Estimates, from a fitted model

For each compound: ML-estimated direct gap [electron volts]; ML-estimated band gap [eV]
AlCuPO5 is 3.4 3.44
(GeF3NF3)3Sc2Cl9 is 5.1 4.35
SrTmAgSe3 is 2.4 2.18
ErLi3Sb2 is 1.4 0.53
Rb3Pd2Cl7 is 2.9 1.75
GeO is 3.2 1.97
BaBi2S4 is 1.7 1.32
(BH3SH3)3Nb2O9 is 4.2 3.53
Hf3SnS8 (Pbcn, orthorhombic) is 1.9 1.58
Ag2MgSnS4 is 2.2 2.17
NiGe3As3 is 0.67 0.51
Sm2Se2O is 2.3 2.08
SnSe0.97S0.03 is 1.0 0.87
Ti3Bi2H18I9N3 is 1.6 0.95
F6PbRb4 is 6.6 5.65